Crystal  Space group  System  Functional  Surface energy [J/m²]
orthorhombic Li<sub>4</sub>TaN<sub>3</sub>(100) slab  Pbcn, No. 60  -  ML-DFT-r2SCAN  0.90
Li3SrCa3  P-6m2  (20-23) surface  ML-DFT-r2SCAN  0.46
trigonal Sc<sub>4</sub>MgTe<sub>7</sub>(0001) slab  P-3m1, No. 164  -  ML-r²SCAN+rVV10  0.19
rhombohedral LaYC<sub>2</sub>(10-14) slab  R-3m, No. 166  -  ML-r²SCAN+rVV10  0.91
tetragonal Sr<sub>2</sub>CuHgO<sub>4</sub>(110) slab  P4/mmm, No. 123  -  ML-DFT-r2SCAN  0.80
orthorhombic C<sub>4</sub>H<sub>4</sub>CdN<sub>10</sub>(010) slab  Pbcn, No. 60  -  ML-r²SCAN+rVV10  0.24
orthorhombic Y<sub>5</sub>Ge<sub>4</sub>Se(010) slab  Immm, No. 71  -  ML-DFT-r2SCAN  0.81
hexagonal Zr<sub>5</sub>Cr<sub>3</sub>In(10-10) slab  P6<sub>3</sub>/mcm, No. 193  -  ML-DFT-r2SCAN  1.63